Surrogate-model predictions

estimated r²SCAN+rVV10 gives Pbam Ru5Si3(110) deposited on Pm-3m ScPd3(110) a work of separation of 4.21 J/m².

estimated r²SCAN+rVV10 gives P42/mnm MoO2(001) on Fddd TiGe2(111) a work of separation of 1.34 J/m².

estimated r²SCAN+rVV10 predicts that Cmce CoGe2(201) deposited on P-6m2 NbN(10-11) has a work of separation of 3.33 J/m².

estimated r²SCAN+rVV10 predicts that Pnma NiGe(101) deposited on P-3m1 Ti2O(10-10) has a work of separation of 4.31 J/m².

estimated r²SCAN+rVV10 gives Pnma PtSi(100) deposited on F-43m BeS(111)A (remark: this method failed a lab check: work of separation) a work of separation of 1.49 J/m².

estimated r²SCAN+rVV10 gives P63/mmc Sm(0001) deposited on Fm-3m YH2(110) a work of separation of 1.77 J/m².

estimated r²SCAN+rVV10 predicts that Pd(001) deposited on Ga2O3(11−20) (corundum structure) (remark: this method failed a lab check: a work of adhesion's change between two substrates) has a work of separation of 1.36 J/m².

estimated r²SCAN+rVV10 gives P-62m TaN(10-10) on P3121 AlAsO4(0001) (remark: this method failed a lab check: work of separation) a work of separation of 3.3 J/m².

estimated r²SCAN+rVV10 gives P63/mmc Ti3Al(0001) deposited on Fm-3m Co2FeAl(110) a work of separation of 4.59 J/m².

estimated r²SCAN+rVV10 predicts that Pm-3m YbHg(110) on Im-3m Ta(110) has a work of separation of 2.66 J/m².

estimated r²SCAN+rVV10 gives I4/mmm TaNi2(110) deposited on R-3m RbYS2(10-14) (remark: this method failed a lab check: work of separation) a work of separation of 1.29 J/m².

estimated r²SCAN+rVV10 predicts that R32 Ni3S2(10-11) deposited on P-3m1 CaZn2As2(10-11) (remark: this method failed a lab check: work of separation) has a work of separation of 0.86 J/m².